According to an ML model of the study of a defect (r²SCAN, against HSE06's band edges), silver substituting for zinc in Cu2ZnSiTe3S [Cm, No. 8] (remark: further charges may be stable) has a defect formation energy (DFE) with E_F at the center of the band gap, under defect-favoring growth conditions of -0.16 eV.
At the ML-r²SCAN+rVV10 level, P63/mmc Tl(0001) on F-43m GaP(100) (remark: this method failed a lab check) shows a work of interfacial separation of 1.03 J/m2.